Estimates for ideal, clean interfaces

According to estimated r²SCAN+rVV10, fcc Cu(100) deposited on bct In(001) has an interface separation energy of 2.1 J/m2.
At the estimated r²SCAN+rVV10 level, tetragonal Zr₂Si(001) deposited on tetragonal Nb₄N₅(100) shows an interface separation energy of 3.7 J/m2.
At the estimated r²SCAN+rVV10 level, Fm-3m Cu(111) on Pm-3m YMg(100) shows an interface separation energy of 2.7 J/m2.
According to estimated r²SCAN+rVV10, cubic Ir₃Ge₇(110) deposited on half-Heusler DyNiSb(110) (remark: this method failed a lab check: work of separation) has an interface separation energy of 2.3 J/m2.
At the estimated r²SCAN+rVV10 level, Im-3m Nb(110) on P-6m2 MoP(10-10) shows an interface separation energy of 4.6 J/m2.
At the estimated r²SCAN+rVV10 level, orthorhombic PtGe(011) deposited on monoclinic MoO₂(100) shows an interface separation energy of 1.1 J/m2.
At the estimated r²SCAN+rVV10 level, CsCl-type YbPd(110) deposited on B2 ThTe(110) shows an interface separation energy of 1.8 J/m2.
According to estimated r²SCAN+rVV10, orthorhombic VB(010) deposited on hexagonal Ti(0001) has an interface separation energy of 5.3 J/m2.
According to estimated r²SCAN+rVV10, P4mm BaTiO3(110) on Fd-3m Si(100) has an interface separation energy of 2.2 J/m2.
At the estimated r²SCAN+rVV10 level, tetragonal ZnGa₂S₄(100) deposited on cubic MgS(100) shows an interface separation energy of 0.3 J/m2.
According to estimated r²SCAN+rVV10, hexagonal MoC(101̄0) deposited on cubic BaMoO₃(111) has an interface separation energy of 3.9 J/m2.
At the estimated r²SCAN+rVV10 level, Cmcm YGe(001) on Pna21 CdP2(100) (remark: this method failed a lab check: work of separation) shows an interface separation energy of 1.3 J/m2.
At the estimated r²SCAN+rVV10 level, Fd-3m YPt2(111) on Fm-3m Pt(100) shows an interface separation energy of 4.9 J/m2.
According to estimated r²SCAN+rVV10, cubic Nb₃Sn(100) deposited on inverse perovskite Ti₃InN(100) has an interface separation energy of 3.4 J/m2.
According to estimated r²SCAN+rVV10, the tungsten carbide-structured TaN(101̄0)/TiAl(101) interface (remark: this method has passed no lab check, and failed one on pairs that react) has a work of interfacial separation per unit area of 3 J/m2.
At the estimated r²SCAN+rVV10 level, TiSi₂(010) (Fddd) deposited on monoclinic YTaO₄(001) (remark: this method failed a lab check: work of separation) shows an interface separation energy of 1.1 J/m2.
According to estimated r²SCAN+rVV10, cubic Laves phase YRh₂(111) deposited on hexagonal Ti₂AlC(0001) has an interface separation energy of 3.8 J/m2.
According to estimated r²SCAN+rVV10, R-3m Ca2PI(0001) on I4/mmm BaO2(110) has an interface separation energy of 0.2 J/m2.
According to estimated r²SCAN+rVV10, spinel ZnRh₂O₄(110) deposited on cubic SrCl₂(110) has an interface separation energy of 1.2 J/m2.
According to estimated r²SCAN+rVV10, anti-ThCr2Si2-type Gd₂BiO₂(001) deposited on tetragonal Pt₃Ge(101) has an interface separation energy of 3.1 J/m2.
According to estimated r²SCAN+rVV10, the LiGaO₂(010)/Bi(0001) interface (remark: this method failed a lab check: a work of adhesion's change between two substrates) has a work of interfacial separation per unit area of 0.4 J/m2.
At the estimated r²SCAN+rVV10 level, cubic Fe(111) deposited on cubic SnF₃(111) (remark: this method failed a lab check: work of separation) shows an interface separation energy of 1.2 J/m2.
According to estimated r²SCAN+rVV10, face-centered cubic Rh(110) deposited on rhombohedral La₄Ti₃O₁₂(101̄4) (remark: this method failed a lab check: work of separation) has an interface separation energy of 1.3 J/m2.
According to estimated r²SCAN+rVV10, body-centered cubic V(110) deposited on cubic AuZn(110) has an interface separation energy of 3.7 J/m2.